Values estimated by a neural network for possibly hypothetical materials (not calculations)

With ML-r²SCAN with HSE06 band edges, we obtain for Ni2Ga3 on F-terminated diamond(001) (remark: this method failed a lab check) an electron barrier of 1.41 eV.

With ML-r²SCAN with HSE06 band edges, we obtain for TiSi/diamond(001) (remark: this method failed a lab check) an electron barrier of 3.82 eV.

Calculations on AuGa/GaN(000-1) with ML-r²SCAN with HSE06 band edges (remark: this method failed a lab check) yield an electron barrier of 1.11 eV.

Calculations on YPd3 on GaN(0001) with ML-r²SCAN with HSE06 band edges (remark: this method failed a lab check) yield an electron barrier of 1.30 eV.

With ML-r²SCAN with HSE06 band edges, we obtain for Y3Au2/Ga2AsP(001) (remark: this method failed a lab check) an electron barrier of 0.72 eV.

Calculations on CoSi on 4H-SiC(000-1) with ML-r²SCAN with HSE06 band edges (remark: this method failed a lab check) yield an electron barrier of 1.31 eV.

Calculations on AuSn on SiGe(001) with ML-r²SCAN with HSE06 band edges (remark: this method failed a lab check) yield an electron barrier of 0.79 eV.

Calculations on PdTe/O-terminated diamond(001) with ML-r²SCAN with HSE06 band edges (remark: this method failed a lab check) yield an electron barrier of 2.65 eV.